Estimates, from a fitted model

# ML-estimated Debye temperature Θ_D [kelvin]; ML-estimated formation enthalpy [eV/atom]
Ca5Sb4 = 230, -1.09
SmCo10Nb2 = 369, -0.15
YAgGe = 336, -0.70
CeOHg = 219, -2.12
Sr6Li3Si11 = 356, -0.43
K1.88In0.12 = 93.0, -0.02
HfAgNi4 = 358, -0.33
Ti3Al0.8Ga0.2 = 474, -0.28
YbNbHf = 172, -0.04
In15Ir2S15 = 240, -0.67
TmCdAg = 205, -0.33
Ni0.9Pt0.1Bi3 = 134, -0.04
TlDyTe1.6Se0.4 = 158, -1.21
cubic Cr4C (Pm-3m) = 592, -0.09
Al2Ni2Sn = 389, -0.48
C0.31Mg0.69O2 = 617, -1.91